Calculated results with some random noise added

| compound | space group | case | functional | remark | result |
|---|---|---|---|---|---|
| monoclinic ZrO$_{2}$ | - | Ta at the Zr position next to C at the O position | approximate DFT-HSE06 | - | association energy (C$_{\mathrm{O}}$′′ + Ta$_{\mathrm{Zr}}^{•}$ ⇌ (C$_{\mathrm{O}}$-Ta$_{\mathrm{Zr}}$)′, energy released on pairing) 1.07 eV |
| monoclinic HfO2 | P21/c | interstitial N next to interstitial N | approximate DFT-HSE06 | - | transition level (+2/+4) above E$_{v}$ 0.96 eV |
| 4H-SiC | P63mc | C on Si's site next to Ga on Si's site | approximate DFT-HSE06 | - | association energy (Fermi energy at mid-gap, energy released on pairing) 0.52 eV |
| hexagonal WS$_{2}$ | P6$_{3}$/mmc | diffusion of interstitial Mn, bulk 2H, +2 charge state, unpaired electrons: 5 | approximate DFT-HSE06 | - | E$_{mig}$ within the (0 0 1) plane 0.68 eV |
| wurtzite AlN | P6$_{3}$mc | As at the N position | approximate DFT-HSE06 | As_N can rearrange into a lower defect | double donor level (+1/+2) above E$_{v}$ 0.95 eV |
| ZB InP | - | Zn at the In position next to C at the P position | approximate DFT-HSE06 | - | association energy (neutral pair from neutral constituents, energy released on pairing) 0.46 eV |
| beta-Ga$_{2}$O$_{3}$ | C2/m | O-site vacancy next to Ca at the Ga position | approximate DFT-HSE06 | - | association energy (Fermi energy at the conduction band edge, energy released on pairing) 0.48 eV |
| orthorhombic NiSi | Pnma | V$_{\mathrm{Ni}}$-mediated Ru$_{\mathrm{Ni}}$ diffusion, orthorhombic | approximate DFT-r2SCAN | - | E$_{m}$ along [1 0 0] 2.72 eV |
| sapphire (Al$_{2}$O$_{3}$) | - | Zr at the Al position next to C at the O position | approximate DFT-HSE06 | - | association energy (neutral pair from neutral constituents, energy released on pairing) 3.49 eV |
| wurtzite ZnO | P63mc | Ag on Zn's site next to N on O's site | approximate DFT-HSE06 | - | triple donor level (+2/+3) above E$_{v}$ 0.44 eV |
| tetragonal SnO | P4/nmm | V$_{\mathrm{O}}$-mediated S$_{\mathrm{O}}$ diffusion, tetragonal, +2 charge state | approximate DFT-r2SCAN | - | E$_{mig}$ within the (0 0 1) plane 0.8 eV |
| InGaZnO4 | P2/m | Al on Ga's site next to Zn on Ga's site, an ordered alloy | approximate DFT-HSE06 | - | association energy (neutral pair from neutral constituents, energy released on pairing) 0.27 eV |
| Si-I | - | N at an interstitial site next to As at a substitutional site | approximate DFT-HSE06 | - | transition level (0/+2) above E$_{v}$ -0.29 eV |
| HfSiO4 | I41/amd | F on O's site next to a vacancy of Hf | approximate DFT-HSE06 | - | transition level (-3/-1) below E$_{c}$ 5.36 eV |
| c-In$_{2}$O$_{3}$ | - | Mo at the In position next to Mg at the In position | approximate DFT-HSE06 | the host may rearrange around Mg_In(+1) | association energy (Fermi level at the host's own trapped hole's level, energy released on pairing) 0.47 eV |
| cubic Y$_{2}$O$_{3}$ | - | Si at the Y position next to N at the O position | approximate DFT-HSE06 | - | triple donor level (+2/+3) above E$_{v}$ 2.24 eV |
| α-quartz SiO$_{2}$ | P3$_{2}$21 | Mg at the Si position next to As at the Si position | approximate DFT-HSE06 | the host may rearrange around As_Si–Mg_Si(+2); the host may rearrange around As_Si–Mg_Si(+1) | double donor level (+1/+2) above E$_{v}$ 0.74 eV |
| monoclinic ZrHfO$_{4}$ | Pc | Ta at the Hf position next to La at the Zr position, modeled as an ordered alloy | approximate DFT-HSE06 | - | association energy (La$_{\mathrm{Zr}}$′ + Ta$_{\mathrm{Hf}}^{•}$ ⇌ (La$_{\mathrm{Zr}}$-Ta$_{\mathrm{Hf}}$)$^{×}$, energy released on pairing) 0.34 eV |
| diamond-cubic Ge | Fd-3m | C on Ge's site next to interstitial F | approximate DFT-HSE06 | - | association energy (Fermi energy at the valence band edge, energy released on pairing) 0.47 eV |
| zinc-blende ZnSe | F-43m | Al on Zn's site next to Cl on Se's site | approximate DFT-HSE06 | - | association energy (Fermi energy at mid-gap, energy released on pairing) -0.74 eV |
| zinc-blende BN | - | C at the N position next to C at the N position | approximate DFT-HSE06 | - | association energy (neutral pair from neutral constituents, energy released on pairing) 1.71 eV |
| wurtzite GaN | P6$_{3}$mc | Ga-site vacancy next to In at the Ga position | approximate DFT-HSE06 | In_Ga–v_Ga can rearrange into a lower defect | triple acceptor level (-3/-2) above E$_{v}$ 2.36 eV |